Estimated by a model fitted to DFT

Formula, Functional, Remark, Work of separation W_sep [J/m²]
nickel disilicide (111)/cadmium silicon arsenide (110) interface, estimated r2SCAN+rVV10, this method failed a lab check: work of separation, 1.16
platinum manganese (101)/BaNb4O6 (001) interface, estimated r2SCAN+rVV10, -, 1.7
Ti3O (0001)/praseodymium nitride (100) interface, estimated r2SCAN+rVV10, this method failed a lab check: work of separation, 2.7
argon (111)/RbHoS2 (0001) interface, estimated r2SCAN+rVV10, -, 0.07
copper diselenide (101)/rubidium telluride (110) interface, estimated r2SCAN+rVV10, this method failed a lab check: work of separation, 0.5
zirconium monogermanide (001)/Co2MnSi (111) interface, estimated r2SCAN+rVV10, -, 4.05
Fm-3m LaS(100) on Pm-3m KZnF3(110), estimated r2SCAN+rVV10, this method failed a lab check: work of separation, 1.07
I4/mcm CuAl2(101) on P-3m1 Ta2C(01-11), estimated r2SCAN+rVV10, -, 3.09